Machine-learning estimates, not calculations

According to ML-predicted r2SCAN+rVV10, Fm-3m NdSe(100) on Pm-3m YAg(111) has a work of separation of 1.36 J/m².
At the ML-predicted r2SCAN+rVV10 level, a cubic InP (110)/tetragonal Rb2HgO2 (001) junction shows a work of separation of 0.22 J/m².
According to ML-predicted r2SCAN+rVV10, Fm-3m LaS(100) on Fm-3m MgO(100) (remark: this method failed a lab check: work of separation) has a work of separation of 0.48 J/m².
At the ML-predicted r2SCAN+rVV10 level, a sulvanite-type Cu3TaTe4 (110)/monoclinic As2Se3 (010) junction shows a work of separation of 0.4 J/m².
At the ML-predicted r2SCAN+rVV10 level, the interface between Be (0001) and PdSi (011) (remark: this method has passed no lab check, and failed one on pairs that react) shows a work of separation of 2.24 J/m².
According to ML-predicted r2SCAN+rVV10, P63/mmc Na3As(0001) on P63/mmc WSe2(0001) has a work of separation of 0.37 J/m².
At the ML-predicted r2SCAN+rVV10 level, an orthorhombic Cu3Sn (100)/cubic Rb2Se (111) junction (remark: this method failed a lab check: work of separation) shows a work of separation of 0.41 J/m².
At the ML-predicted r2SCAN+rVV10 level, a FeB-type ZrGe (001)/monoclinic Pt6Si5 (001) junction shows a work of separation of 2.79 J/m².